crystal & theory & remark & electron barrier from the first layer into the second [eV] \\
\hline
SrZrO3/BiGa0.5Lu0.5O3 on PbZrO3(001) & an ML model of a dielectric-dependent hybrid+SOC & this method failed a lab check & -1.30 \\
La0.5Bi0.5Al0.75Sc0.25O3/NaTa0.5Nb0.5O3 on K0.5Na0.5Ta0.75Nb0.25O3(001) & an ML model of a dielectric-dependent hybrid+SOC & this method failed a lab check & -0.79 \\
La0.5Bi0.5Al0.5Lu0.5O3–PbTiO3 heterointerface, strained to SrTiO3 (001) & an ML model of a dielectric-dependent hybrid+SOC & this method failed a lab check & -1.06 \\
β-Al1.25In0.25Ga0.5O3–β-(AlxGa1−x)2O3 (x = 0.25) heterointerface, strained to β-Al0.75Ga1.25O3 (010) & an ML model of a dielectric-dependent hybrid+SOC & this method failed a lab check & -0.23 \\
YInO3–NaSbO3 heterointerface, strained to NdScO3 (001) & an ML model of a dielectric-dependent hybrid+SOC & this method failed a lab check & -2.71 \\
CaZr0.25Sn0.75O3/LaScO3 on LaScO3(001) & an ML model of a dielectric-dependent hybrid+SOC & this method failed a lab check & 1.49 \\
BiAlxSc1−xO3 (x = 0.5)–SrZrxTi1−xO3 (x = 0.25) heterointerface, strained to PbSn0.5Ti0.5O3 (001) & an ML model of a dielectric-dependent hybrid+SOC & this method failed a lab check & -0.33 \\
LaSc0.5Lu0.5O3/SrZr0.5Sn0.5O3 on PbSnO3(001) & an ML model of a dielectric-dependent hybrid+SOC & this method failed a lab check & -0.47 \\
β-(AlxGa1−x)2O3 (x = 0.75)–β-(InxGa1−x)2O3 (x = 0.125) heterointerface, strained to β-Al0.75Ga1.25O3 (001) & an ML model of a dielectric-dependent hybrid+SOC & this method failed a lab check & -1.56 \\
NaNbO3–SrHfO3 heterointerface, strained to LaScO3 (001) & an ML model of a dielectric-dependent hybrid+SOC & this method failed a lab check & 2.74 \\
YLuO3–Ba0.5Sr0.5Hf0.25Ti0.75O3 heterointerface, strained to BaTiO3 (001) & an ML model of a dielectric-dependent hybrid+SOC & this method failed a lab check & -3.15 \\
PbHf0.75Ti0.25O3/Sr0.5Pb0.5HfO3 on BaSnO3(001) & an ML model of a dielectric-dependent hybrid+SOC & this method failed a lab check & 1.03 \\
KxAg1−xTaO3 (x = 0.5)–Ca0.5Pb0.5Zr0.5Hf0.5O3 heterointerface, strained to BiInO3 (001) & an ML model of a dielectric-dependent hybrid+SOC & this method failed a lab check & 1.67 \\
PbZrxSn1−xO3 (x = 0.75)–Sr0.5Pb0.5Sn0.25Ti0.75O3 heterointerface, strained to KTaO3 (001) & an ML model of a dielectric-dependent hybrid+SOC & this method failed a lab check & -0.27 \\
K0.5Ag0.5Ta0.75Nb0.25O3–BaxSr1−xTiO3 (x = 0.5) heterointerface, strained to LSAT (001) & an ML model of a dielectric-dependent hybrid+SOC & this method failed a lab check & 0.13 \\
β-Al0.5In0.25Ga1.25O3/β-Al0.75In0.25GaO3 on β-AlGaO3(001) & an ML model of a dielectric-dependent hybrid+SOC & this method failed a lab check & 0.27 \\
Ba0.5Ca0.5ZrO3/BaTiO3 on SrZr0.25Ti0.75O3(001) & an ML model of a dielectric-dependent hybrid+SOC & this method failed a lab check & -1.55 \\
β-Al0.25In0.25Ga1.5O3/β-Al1.5Ga0.5O3 on β-Al0.5In0.25Ga1.25O3(010) & an ML model of a dielectric-dependent hybrid+SOC & this method failed a lab check & 1.44 \\
K0.5Na0.5Ta0.25Nb0.75O3–LaScO3 heterointerface, strained to BaHf0.25Ti0.75O3 (001) & an ML model of a dielectric-dependent hybrid+SOC & this method failed a lab check & 3.05 \\
YxBi1−xScO3 (x = 0.5)–KNbO3 heterointerface, strained to PrScO3 (001) & an ML model of a dielectric-dependent hybrid+SOC & this method failed a lab check & -1.96 \\
BaxSr1−xHfO3 (x = 0.5)–La0.5Bi0.5In0.5Y0.5O3 heterointerface, strained to Ba0.5Sr0.5HfO3 (001) & an ML model of a dielectric-dependent hybrid+SOC & this method failed a lab check & -0.69 \\
β-In0.5Ga1.5O3/β-AlIn0.25Ga0.75O3 on β-In0.25Ga1.75O3(010) & an ML model of a dielectric-dependent hybrid+SOC & this method failed a lab check & 1.03 \\
SrZrO3–SrZrxSn1−xO3 (x = 0.25) heterointerface, strained to Ba0.5Pb0.5Sn0.5Ti0.5O3 (001) & an ML model of a dielectric-dependent hybrid+SOC & this method failed a lab check & -0.63 \\
β-(AlxGa1−x)2O3 (x = 0.125)–β-Al1.25In0.25Ga0.5O3 heterointerface, strained to β-Al1.25In0.5Ga0.25O3 (010) & an ML model of a dielectric-dependent hybrid+SOC & this method failed a lab check & 0.50 \\